Estimates, from a fitted model

Columns: ML-estimated specific resistance [μΩ cm]; ML-estimated ΔH_f [eV/atom]
Mo3Sn7 | 157 -0.04
La4Pd2O (Fd-3m) | 157 -1.4
CrPtBi | 153 -0.25
Ta4.77Se0.08Te3.92 | 338 -0.36
CePtIn3.5Zn0.5 | 40.6 -0.63
ordered CeMg0.5Cd1.5Cu3 | 41.6 -0.18
Ti13Pd2 | 86 -0.19
Cr2GaGe | 137 -0.13
CrNiGe (P63/mmc) | 285 -0.24
ordered Hf0.5Ti0.5Nb0.5Ta0.5Si2 | 59 -0.72
Tb0.05Ho0.95 | 103 -0.08
LaAgIn | 87 -0.48
Cr3N2 | 99 -0.52
HfTi5N5 | 66 -1.8
Cr2SrB2 | 112 -0.22
LaFeAl3 | 99 -0.43